ML estimates for possibly hypothetical materials.

With ML-r²SCAN, we obtain for rhombohedral SrC6 (R-3m) a bulk resistivity at room temperature of 15.2 uOhm cm. Calculations on glassy Si0.48B0.3Al0.14Ge0.08O1.78 with ML-r2SCAN+rVV10 (remark: a learned potential made the glass) yield a mass density (ρ) of 2.29 g/cc. Calculations on monoclinic V3S5 (P2) with ML-r2SCAN+rVV10 yield an estimated bandgap of 0.00 eV. With ML-r2SCAN+rVV10, we obtain for the ferroelectric orthorhombic ZrO2(210)/trigonal HfSe2(0001) interface (remark: this method failed a lab check) an ideal work of separation of 0.42 J/m^2.